Estimates from a network trained on simulations (not first-principles results).

crystal; space group; case; functional; remark; (1+/0) donor level above the valence band [eV]
Ga3N4Tb; Cm; Zr substitutional on Tb (Zr_Tb); ML-r2SCAN with HSE06 band edges; "further charges may be stable; 4f levels left out"; 2.72
hexagonal neodymium(III) phosphate; -; O on the P site (O_P); ML-HSE06; "further charges may be stable; 4f levels left out"; 2.00
barium hexafluoroantimonate; P-1; O substitutional on F (O_F); ML-HSE06; further charges may be stable; 1.59
lanthanum copper oxyselenide; P4/nmm; Zr substitutional on La (Zr_La); ML-HSE06; further charges may be stable; 1.63
CdGaNS; R3m; N on S's site; ML-DD-RSH-CAM; further charges may be stable; 0.41
CdV2O6; C2/m; Cl on O's site; ML-r2SCAN with HSE06 band edges; further charges may be stable; 2.24
CuPt2S4; P2/m; F substitutional on S (F_S); ML-r2SCAN with HSE06 band edges; further charges may be stable; 0.80
Ca2O10Si2TiZr; P-1; H interstitial defect (H_i); ML-r2SCAN with HSE06 band edges; further charges may be stable; 3.87
palladous nitrate; P2_1/c; Si substitutional on O (Si_O); ML-DD-RSH-CAM; further charges may be stable; 2.03
AgRbSe4; P2_12_12_1; I substitutional on Se (I_Se); ML-DD-RSH-CAM; further charges may be stable; 0.92
Bi3O6Sc; R-3; Bi on the Sc site (Bi_Sc); ML-r2SCAN with HSE06 band edges; further charges may be stable; 1.13
Zn2SnO4; Cmmm; F on O's site; ML-r2SCAN with HSE06 band edges; further charges may be stable; 2.45